| compound | symmetry | functional | hole density of states mass [m_e] |
|---|---|---|---|
| InVBr2F | P4/mmm | ML-r2SCAN+U | 15.4 |
| TlCdCuSnS4 | P-1 | ML-r2SCAN+rVV10 | 2.71 |
| Ba2InGaO5 | Imma | ML-r2SCAN+rVV10 | 1.42 |
| AgGaSeTe | I212121 | ML-r²SCAN | 0.68 |